Estimates from a network trained on simulations for materials that may not exist:

ML-r2SCAN meta-GGA gives NbRh on an a-Al₂O₃ substrate (remark: a learned potential made the glass; this method failed a lab check) an effective work function of 4.1 eV.